# A fitted model's guesses for real and hypothetical materials

With ML-r2SCAN meta-GGA, we obtain for a crystalline Hf3V electrode on a-HfSiO4, interfacial oxygen 7 nm⁻² (remark: a learned potential made the glass; this method failed a lab check) an effective work function of 3.9 eV.

With an ML model of a dielectric-dependent hybrid with spin–orbit coupling, we obtain for LaxY1−xInO3 (x = 0.5)/LaxY1−xScO3 (x = 0.5) (substrate: BiAl0.75Sc0.25O3(001)) (remark: this method failed a lab check) a conduction band offset (La0.5Y0.5ScO3 relative to La0.5Y0.5InO3) of 1.2 eV.

With ML-r2SCAN meta-GGA, we obtain for glassy Ti0.44Y0.24Ta0.2Hf0.12O1.98 (remark: a learned potential made the glass) a static relative permittivity εr of 23.

Calculations on Ba (110)/Ta-terminated TaN (0001) (tungsten carbide structure) with ML-r2SCAN+rVV10 (remark: this method failed a lab check) yield a work of separation W_sep of 2.1 J/m².

With ML-DFT (PBEsol), we obtain for the (2 1 0) facet of IrCo3Si2 (space group P-4m2, No. 115) a surface formation energy of 2.5 J/m².

Calculations on an Ir (111) contact to 1L WS2 with ML-r2SCAN+rVV10 yield a work of adhesion W_adh for rigid separation of 1.2 J/m².

Calculations on a Td-WTe2 contact to 1L WSi2N4 with ML-r2SCAN+rVV10 with HSE06 band edges (remark: this method failed a lab check) yield an n-type Schottky barrier of 1.6 eV.

With ML-r2SCAN+rVV10 with HSE06 band edges, we obtain for Pnma LaInO3 (001) with a P63/mmc Tl (0001) overlayer (remark: this method failed a lab check) an n-type Schottky barrier of 1.6 eV.